compound, symmetry, method, imaginary dielectric function ε_2 (interband only) at 2 eV
Ti₂Ce₂C₃, #12, ML-r²SCAN, 14.3